Estimates for ideal, clean interfaces

tetragonal Nb5Se4(100) on top of orthorhombic BaTiO3(010) / estimated r²SCAN+rVV10 (remark: this method failed a lab check: work of separation) / work of separation (WoS) 0.5 J/m²
cubic ZrRh3(111) on top of tetragonal Cu2CdSnS4(103) / estimated r²SCAN+rVV10 (remark: this method failed a lab check: work of separation) / work of separation (WoS) 2.6 J/m²
C40 NbGe2(10-10) on top of trigonal SiO2(01-11) / estimated r²SCAN+rVV10 (remark: this method failed a lab check: work of separation) / work of separation (WoS) 1.6 J/m²
tetragonal W5Si3(101) on top of rhombohedral Ga2O3(01-12) / estimated r²SCAN+rVV10 (remark: this method failed a lab check: work of separation) / work of separation (WoS) 2.4 J/m²
hexagonal Zr(10-10) on top of tetragonal HfH2(101) / estimated r²SCAN+rVV10 / work of separation (WoS) 2.9 J/m²
Fddd TiSi2(001) on I4/mmm HfH2(112) / estimated r²SCAN+rVV10 / work of separation (WoS) 2.7 J/m²
tetragonal Ir3Si(101) on top of trigonal IrGe4(0001) / estimated r²SCAN+rVV10 / work of separation (WoS) 3.5 J/m²
P6/mmm YB2(10-11) on P42/mnm SnO2(100) / estimated r²SCAN+rVV10 (remark: this method failed a lab check: work of separation) / work of separation (WoS) 4.4 J/m²
fcc Co(111) on top of rhombohedral IrF3(0001) / estimated r²SCAN+rVV10 (remark: this method failed a lab check: work of separation) / work of separation (WoS) 2.1 J/m²
Fd-3m SrPd2(100) on Pnnm CaCl2(010) / estimated r²SCAN+rVV10 (remark: this method failed a lab check: work of separation) / work of separation (WoS) 0.6 J/m²
trigonal ZrTe2(0001) on top of tetragonal CoPt(001) / estimated r²SCAN+rVV10 / work of separation (WoS) 1.4 J/m²
hexagonal Ru(10-11) on top of hexagonal Nb5N6(0001) / estimated r²SCAN+rVV10 / work of separation (WoS) 2.8 J/m²
trigonal ZrTe2(0001) on top of rhombohedral GeTe(11-20) / estimated r²SCAN+rVV10 (remark: this method failed a lab check: work of separation) / work of separation (WoS) 0.3 J/m²
L12 NbRh3(110) on top of perovskite YCrO3(100) / estimated r²SCAN+rVV10 (remark: this method failed a lab check: work of separation) / work of separation (WoS) 2.9 J/m²
hexagonal MgB2(10-11) on top of orthorhombic RuP2(001) / estimated r²SCAN+rVV10 (remark: this method failed a lab check: work of separation) / work of separation (WoS) 2.4 J/m²
tetragonal TiAlN2(001) [rock salt (100)] on top of orthorhombic SrZrO3(010) / estimated r²SCAN+rVV10 (remark: this method failed a lab check: work of separation) / work of separation (WoS) 2.7 J/m²